Predictions of a model fitted to DFT for materials that may not exist (not simulated directly):

With ML-DFT-r2SCAN, we obtain for Y4BiN3 (space group P63/mmc) a shear elastic modulus of 73 GPa.
Calculations on KNi₂P₃O₁₀ (space group #11) with ML-r²SCAN+U yield a shear elastic modulus of 46.0 GPa.
With ML-DFT-r2SCAN, we obtain for In17Ir6AsO36 (space group P1) a shear elastic modulus of 62 GPa.
With ML-DFT-r2SCAN, we obtain for NaAl2GeAs (space group Pn-3) a shear elastic modulus of 37.4 GPa.
Calculations on Sr3Mg12Zr2Sn8Ir6 (space group P2/c) with ML-DFT-r2SCAN yield a shear elastic modulus of 39.1 GPa.
With ML-DFT-r2SCAN, we obtain for K₃Tl₂Pb₃Se (space group #3) a shear elastic modulus of 8.8 GPa.
Calculations on Sr₃Rh₇Ga₂ (space group #166) with ML-DFT-r2SCAN yield a shear elastic modulus of 50 GPa.
With ML-DFT-r2SCAN, we obtain for Ga₂Ti₂O₇ (space group #87) a shear elastic modulus of 65 GPa.